Neural-network predictions for possibly hypothetical materials

Within ML-DFT (r2SCAN), WNi₇ (0001) (P6̄m2) is found to have an adsorption energy of NH3 by r2SCAN of -1.13 eV.